Estimated by a model fitted to DFT

{"formula": "alpha-quartz SiO2", "case": "Nb on Si's site next to P on O's site", "xc": "surrogate HSE06", "fixed-charge binding energy (q = -1) [eV]": 1.15}